| Crystal | Space group | Method | ε$_{2}$ at 1.5 eV excluding the intraband (Drude) term |
|---|---|---|---|
| orthorhombic Ga$_{2}$Al$_{4}$La | Cmmm | ML-DFT (r2SCAN) | 43 |
| orthorhombic FeTa$_{2}$O$_{2}$ | Immm | ML-DFT (r2SCAN) | 18 |
| orthorhombic SnZn$_{5}$Co$_{6}$ | Immm | ML-DFT (r2SCAN) | 24 |
| Ba2CoRh3Sn4 | P-4m2 | ML-DFT (r2SCAN) | 20 |